Values estimated by a neural network

La5Y5Th16Si4 (P4) by ML-r2SCAN -> E_form -0.21 eV/atom
InAlP (In fraction 0.875)/AlGaP (Al fraction 0.25) interface (substrate: GaAs(001)) by ML-HSE06 + SOC (remark: this method failed a lab check) -> valence band step from Al0.25Ga0.75P to In0.875Al0.125P 0.03 eV